compound; space group; theory; predicted absorption threshold measured from the band-gap energy [eV]
Mg2CoNb2Se8; C2/c; ML-r2SCAN+U shifted to the HSE06 gap; 0.171
C₉H₁₀Br₃PO; P-1; ML-r2SCAN+rVV10 shifted to the HSE06 gap; 0.067